formula & space group & system & functional & remark & result \\
\hline
hexagonal strontium magnesium vanadium fluoride SrMgV$_{2}$F$_{11}$ (10-10) surface & P6$_{3}$ & - & ML-r²SCAN & - & valence band maximum below the vacuum level 6.20 eV \\
ZrW2Mo & F-43m & - & ML-r²SCAN & - & ω$_{p}$ 7.11 eV \\
trigonal Cs$_{2}$Sr$_{2}$SbPO$_{6}$ & P3 & - & ML-r²SCAN & - & shear modulus 14.9 GPa \\
gold (001) on calcium molybdate (001) & - & - & ML-r2SCAN+rVV10 with HSE06 band edges & - & barrier height Φ$_{Bn}$ 1.03 eV \\
amorphous Si36Mg29Ta20Y15 oxynitride with 40% N & - & - & ML-r²SCAN & a learned potential made the glass & estimated electronic band gap taking tail states into account 2.92 eV \\
orthorhombic calcium yttrium nickel oxide CaY$_{2}$NiO$_{5}$ (0 1 0) surface & Immm & - & ML-r²SCAN & - & valence band maximum below the vacuum level 5.45 eV \\
cubic potassium mercury aluminum bromide K$_{2}$HgAlBr$_{6}$ (2 1 1) surface & Fm-3m & - & ML-r2SCAN+rVV10 & - & vacuum work function 5.21 eV \\
orthorhombic Zr$_{8}$Si$_{5}$O$_{4}$ (3 1 0) surface & Immm & - & ML-r²SCAN & - & vacuum work function 3.64 eV \\
trigonal thallium indium phosphide TlIn$_{5}$P$_{6}$ & P31m & Si$_{\mathrm{P}}$ & ML-r2SCAN+rVV10 with HSE06 band edges & further charges may be stable & (+/0) donor level above the valence band 0.03 eV \\
rhombohedral zirconium carbide Zr$_{3}$C & R-3m & - & ML-r²SCAN & - & compression modulus 116 GPa \\
monoclinic sodium chromium nitride NaCr$_{4}$N$_{5}$ (1 0 1) surface & C2/m & - & ML-r²SCAN & - & surface energy γ 1.02 J/m2 \\
cubic lithium palladium telluride Li$_{3}$Pd$_{4}$Te (1 0 0) surface & Im-3m & - & ML-r2SCAN+rVV10 & - & vacuum work function 3.74 eV \\
triclinic rubidium tin telluride Rb$_{2}$SnTe$_{4}$ (0 1 0) surface & P-1 & - & ML-r2SCAN+rVV10 & - & surface energy γ 0.21 J/m2 \\
KCu(SO4)2 & P-1 & - & ML-r²SCAN & - & E$_{form}$ -1.40 eV per atom \\
amorphous antimony-tellurium-sulfur (7 at.% Sb, 55 at.% Te and 38 at.% S) & - & - & ML-r2SCAN+rVV10 & a learned potential made the glass & Young modulus 17.9 GPa \\
triclinic lithium manganese oxide Li$_{8}$Mn$_{4}$O$_{11}$ & P1 & - & ML-r²SCAN & - & compression modulus 105 GPa \\
hexagonal barium cadmium bismuth fluoride BaCdBi$_{4}$F$_{12}$ & P-6m2 & Na$_{\mathrm{Bi}}$ & an ML model of the study of a defect (r2SCAN, against HSE06's band edges) & further charges may be stable & defect formation energy at mid-gap under the most favorable growth conditions -0.71 eV \\
KBe2AlF8 & Cm & - & ML-r²SCAN & - & hole effective mass 15.7 m_e \\
junction between silicon and magnesium sulfide grown on GaAs(001) & - & - & ML-HSE06 with spin–orbit coupling & this method failed a lab check & conduction band offset of MgS with respect to Si 0.88 eV \\
orthorhombic HfSnGe$_{6}$Ru$_{6}$ & Pbcn & neutral Vac$_{\mathrm{Ge}}$, Ge-rich chemical potentials & ML-r²SCAN & - & defect formation energy 1.89 eV \\
Ir3Si2 & P-3m1 & - & ML-r2SCAN, quasi-harmonic to first order & - & r²SCAN orientation-averaged coefficient of linear thermal expansion at room temperature 6.8 10⁻⁶/K \\
orthorhombic neodymium tin oxide Nd$_{2}$SnO$_{5}$ (1 0 0) surface & Pnma & from the bulk band edges & ML-r²SCAN & 4f levels left out & valence band maximum below the vacuum level 5.50 eV \\
Ca$_{3}$Au/N-terminated diamond (111) & - & - & ML-r²SCAN & - & interfacial energy γ 3.48 J/m2 \\
triclinic Y$_{4}$HfZrZnCdSe$_{12}$ & P-1 & - & ML-r2SCAN+rVV10 & - & estimated E$_{g}$ 1.21 eV \\